## Pb₄AsP₃(0001) surface (R3̄), from the bulk band edges
ML-r2SCAN+rVV10 results
ionization energy: 4.49 eV

## potassium chromate(VI) (Pnma), (210) surface plane, from the bulk band edges
ML-r²SCAN results
ionization energy: 7.08 eV

## SrCaBr₄(010) surface (P2/c)
ML-r2SCAN+rVV10 results
ionization energy: 7.25 eV

## SrBa4AgIn2 (R-3m)
ML-r²SCAN results
energy of formation: -0.35 eV/atom